Formula	Theory	Remark	Result
a-SiSe (atomic ratio Si:Se = 74:26)	ML-r2SCAN+rVV10	a learned potential made the glass	energy of formation from the elements -0.02 eV atom⁻¹
spinel MgSc2Te4	ML-r2SCAN+rVV10	-	hole eff. mass 0.55 m_e